Estimates, from a fitted model

Columns: ML-estimated forbidden gap [eV]; ML-estimated Debye temperature θ_D [K]; ML-estimated mean atomic volume [Å³ per atom]; ML-estimated formation energy [eV/at.]; ML-estimated room-temperature thermal conductivity [W/(cm K)]
CoH₂S₂: 2.5 283 13.97 -0.34 0.0432
Ce2CaSe4: 1.9 236 26.5 -2.2 0.0126
CsNbPS6 [P21/c]: 2.1 187 27.1 -0.9 0.0107
Pr₂C₂S₇: 2.9 254 21.6 -1.1 0.0111
Ho₂ZrO₅: 5.0 435 13.78 -3.9 0.0347
EuAgS₂: 1.7 220 22.0 -1.4 0.0123
NaY(SbS₃)₂: 1.7 235 23.7 -1.0 0.0089
BaNbNTe₂: 0.48 188 26.1 -1.2 0.0117
Al₀.₅₈₈₈B₀.₀₅₁₂In₀.₁₃Ga₀.₂₃N: 4.1 704 11.03 -1.2 0.085
TmMg₉Nd₃P₁₀: 1.1 384 21.5 -1.1 0.0225
Cs3B2Cl9: 6.2 128 30.6 -1.7 0.0063
RbSe₃YZn [Cmcm]: 2.5 200 28.3 -1.6 0.0124
HfS₀.₃₅Te₁.₆₅: 0.43 173 28.5 -1.1 0.0210
GeCl6O5: 3.5 178 22.5 -0.40 0.0168
SrGeS3: 3.0 270 24.5 -1.3 0.0120
BaSiAl₂Se₆: 3.2 229 26.1 -1.2 0.0073
K₃SiSe₈In₃: 2.4 164 29.9 -1.0 0.0069
BaCo₀.₇₈Ni₀.₂₂S₂: 0.9 258 22.8 -1.4 0.0096
Ca3.6Lu0.4Bi3: 0.37 182 31.6 -1.0 0.0090
Co(BiO₃)₂: 1.0 337 12.60 -1.1 0.050
BaNbS₄: 2.0 212 26.5 -1.5 0.0123
ErGaO₃: 4.9 486 11.82 -3.1 0.070
Ba₁.₂₃Eu₀.₀₀₁Cl₀.₇₆₉I: 2.5 149 38.3 -2.3 0.0135
Si₀.₇₅P₀.₂₅C: 2.8 1023 10.71 -0.34 1.12
Tl2C4Se7: 2.1 136 24.0 0.17 0.0106
AgYCO₃F₂: 4.4 320 12.14 -2.5 0.0146
KAgSnSe₃: 1.6 155 28.8 -0.64 0.00437
La₅Cu₆Se₇O₄: 2.1 255 18.93 -2.0 0.0162
Cu₁.₉₈Ag₀.₀₂GaSeS₂: 1.5 289 19.34 -0.54 0.0244
GaMo₄S₄Te₄ [F4̄3m]: 0.37 265 21.5 -0.66 0.0327
DyAgSiSe₄ [I4̄]: 2.1 203 24.2 -1.0 0.0071
RbYb₂CuSe₄: 1.2 194 25.5 -1.6 0.0102